Properties predicted by machine learning (not simulated directly):

crystal & symmetry & functional & result \\
\hline
MnTi7Si8O28 & P1 & ML-r2SCAN+U and HSE06 & electronic permittivity 3.59 \\
KH & Fm$\bar{3}$m & ML-r²SCAN & electronic permittivity 2.53 \\
CsYVCl$_6$ & P312 & ML-HSE & electronic permittivity 2.58 \\
HfTh2N4 & Cmcm & ML-r²SCAN & electronic permittivity by r2SCAN 9.4 \\
ThCdAsN & R$\bar{3}$m & ML-r²SCAN & electronic permittivity by r2SCAN 10.7 \\
Al$_2$GeO$_4$ & R$\bar{3}$ & ML-HSE & electronic permittivity 2.94 \\
SbO2F & Cc & ML-r²SCAN & electronic permittivity 3.64 \\
KSrVSe$_4$ & P2$_1$/m & ML-r2SCAN and r2SCAN+rVV10 & electronic permittivity 5.66 \\
Na$_2$PdSe$_2$ & Cmc2$_1$ & ML-HSE & electronic permittivity 6.58 \\
La$_2$Mo$_2$W$_2$O$_{15}$ & P$\bar{1}$ & ML-HSE & electronic permittivity 3.39 \\
BeF$_2$ & I$\bar{4}$3m & ML-PBE0 & electronic permittivity 1.86 \\
KLiNb$_2$O$_4$ & P$\bar{3}$m1 & ML-HSE & electronic permittivity 7.24 \\
LuAgO$_2$ & R$\bar{3}$m & ML-HSE & electronic permittivity 4.29 \\
Ba$_3$KSe$_4$At & I4/mcm & ML-HSE & electronic permittivity 4.85 \\
GdTiTaO$_6$ & Pna2$_1$ & ML-r2SCAN and HSE06 & electronic permittivity 4.77 \\
Sr$_3$Mg$_2$Cr$_{12}$W$_8$O$_{50}$ & P$\bar{4}$3m & ML-HSE & electronic permittivity 5.84 \\
Ca$_2$CuCl$_5$ & P$\bar{1}$ & ML-r2SCAN and r2SCAN+rVV10 & electronic permittivity 3.01 \\
Nd$_2$MgSiO$_6$ & R$\bar{3}$ & ML-r²SCAN & electronic permittivity by r2SCAN 4.17 \\
Sr2ZnIrO6 & R-3 & ML-HSE & electronic permittivity 5.74 \\
La$_3$ScN$_4$ & R$\bar{3}$m & ML-HSE & electronic permittivity 8.8 \\
CdC$_4$H$_4$O$_4$·4H$_2$O & P$\bar{1}$ & ML-r2SCAN+U+rVV10 and HSE06 & electronic permittivity 2.45 \\
CuSnI$_6$ & P$\bar{1}$ & ML-HSE & electronic permittivity 6.14 \\
CsNaHgIrF9 & P-1 & ML-HSE & electronic permittivity 2.38 \\
Li$_4$CeY$_3$S$_8$ & R$\bar{3}$m & ML-HSE & electronic permittivity 4.82 \\